Predictions of a model fitted to DFT for possibly hypothetical materials (not calculations)

Crystal, Space group, System, Theory, Formation energy [eV]
Cd3Sb2O6, #55, "neutral oxygen monovacancy, under oxygen-rich conditions", ML-DFT-r2SCAN, 3.31
PrY7O12, I212121, "neutral Y vacancy, Y-rich", ML-DFT-r2SCAN, 13.74